## VPt3 contact to BP(110)
ML-r2SCAN meta-GGA results
interface energy E_int: 1.31 J/m²

## WP2 on c-BN(110)
ML-r2SCAN meta-GGA results
interface energy E_int: 4.08 J/m²